| Formula | Space group | Functional | Electron Frohlich coupling |
|---|---|---|---|
| SrCaZnF6 | P-31c, No. 163 | ML-r2SCAN | 4.8 |
| RhPTe | P213, No. 198 | ML-r2SCAN | 0.175 |
| TlHoSe2 | R-3m, No. 166 | ML-r2SCAN+rVV10 and r2SCAN | 2.19 |
| Ca3TaN3 | Cmcm, No. 63 | ML-r2SCAN | 1.22 |
| KBaLaF6 | P-6, No. 174 | ML-r2SCAN | 15.3 |
| Sr5Zn15Sn2Pb6N24 | P1, No. 1 | ML-r2SCAN | 0.50 |
| Cs2TlYbF6 | Fm-3m, No. 225 | ML-r2SCAN | 18.9 |
| Mg3Hg4Te3 | P-43n | ML-r2SCAN+rVV10 and r2SCAN | 0.38 |
| Sc2Ag2Te3S | P1, No. 1 | ML-r2SCAN+rVV10 and r2SCAN | 0.97 |
| FrAlH4 | Pnma, No. 62 | ML-r2SCAN | 4.4 |
| Ba2CaLa6O12 | R-3c | ML-r2SCAN | 3.47 |
| Mg4B6O12S | I-43m, No. 217 | ML-r2SCAN | 1.94 |